# Learned estimates of DFT results for materials that may not exist (not simulated directly)

When W3O6(BO3)2 (space group P-3) is calculated with ML-r²SCAN, the effective mass of the electron polaron is 2.2 m_e.
When Cs₂AuBiO₄ (space group P2₁/m) is calculated with ML-r²SCAN, the effective mass of the electron polaron is 3.7 m_e.
When Tl₂S₃ (space group P6₁) is calculated with ML-r2SCAN+rVV10 and r2SCAN, the effective mass of the electron polaron is 0.36 m_e.
When TlGaBr₃ (space group P2₁/m) is calculated with ML-r2SCAN+rVV10 and r2SCAN, the effective mass of the electron polaron is 1.9 m_e.
When Ra₅Nb₄O₁₅ (space group P-3m1) is calculated with ML-r²SCAN, the effective mass of the electron polaron is 3.2 m_e.
We ran ML-r2SCAN+rVV10 and r2SCAN on BaCr7Bi7B2Te14S11 (space group P3m1) and found that its effective mass of the electron polaron is 0.6 m_e.
When CuFr₅Se₄Te₄ (space group P-42m) is calculated with ML-r2SCAN+rVV10 and r2SCAN, the effective mass of the electron polaron is 0.8 m_e.
We ran ML-r²SCAN on pyrite-type SiN₂ and found that its effective mass of the electron polaron is 1.0 m_e.
When AlSnTaO₆ (space group P-42₁m) is calculated with ML-r²SCAN, the effective mass of the electron polaron is 1.6 m_e.
When ZnAl₂Te₄ (space group P-42m) is calculated with ML-r2SCAN+rVV10 and r2SCAN, the effective mass of the electron polaron is 0.38 m_e.
We ran ML-r²SCAN on La₃AuSnSe₇ (space group P6₃) and found that its effective mass of the electron polaron is 1.0 m_e.
We ran ML-r²SCAN on TaGaSiN₄ (space group P-1) and found that its effective mass of the electron polaron is 1.2 m_e.
We ran ML-r²SCAN on Bi₂(Se₂O₅)(SeO₃)₂ (space group C2/c) and found that its effective mass of the electron polaron is 4 m_e.
When MgCdSnO₄ (space group Imma) is calculated with ML-r²SCAN, the effective mass of the electron polaron is 0.33 m_e.
When SrTi5O11 (space group P21/c) is calculated with ML-r²SCAN, the effective mass of the electron polaron is 10 m_e.
We ran ML-r²SCAN on Se2S (space group P2/c) and found that its effective mass of the electron polaron is 0.5 m_e.
We ran ML-r2SCAN+rVV10 and r2SCAN on RaYAgTe₃ (space group Cmcm) and found that its effective mass of the electron polaron is 0.7 m_e.
We ran ML-r2SCAN+rVV10 and r2SCAN on Al7Se10 (space group R32) and found that its effective mass of the electron polaron is 0.6 m_e.
We ran ML-r²SCAN on Sr₂MgSc₂Hg₂Te₈ (space group Imm2) and found that its effective mass of the electron polaron is 0.6 m_e.
We ran ML-r²SCAN on Sr₄Sb₂O₉ (space group P6₃/m) and found that its effective mass of the electron polaron is 0.7 m_e.
We ran ML-r²SCAN on K₃GeO₃(NH₂) (space group P-1) and found that its effective mass of the electron polaron is 0.9 m_e.
When Ba₃GaBiB₂O₉ (space group R-3) is calculated with ML-r²SCAN, the effective mass of the electron polaron is 5 m_e.
We ran ML-r²SCAN on SrGaAlO₄ (space group C2) and found that its effective mass of the electron polaron is 0.7 m_e.
When CaSiGeO₅ (space group P-1) is calculated with ML-r²SCAN, the effective mass of the electron polaron is 0.7 m_e.